Surrogate-model predictions (not first-principles results)

ML-DFT-r2SCAN predicts that tetragonal SnGe5Si4 (I-4) (temperature: 300) has a Tr(κL)/3 of the isotopically pure material at 300 K (BTE, r2SCAN functional) of 46 W/m-K.